Estimated by a model fitted to DFT

| formula | functional | remark | result |
|---|---|---|---|
| film of Al (110) [Fm-3m] on LaAlO3 (11-20) [R-3c] | surrogate r2SCAN+rVV10 | this method failed a lab check: work of separation | work of interfacial separation 1.24 J/m^2 |
| Pt (001) on fluorite-type PbF2 (111) | surrogate r2SCAN+rVV10 | this method failed a lab check: a work of adhesion's change between two substrates | work of separation (WoS) 0.85 J/m^2 |